Pd2PTe2 (P63/mmc), neutral Te vacancy, Te-rich
functional: ML-r2SCAN
formation energy: 0.99 eV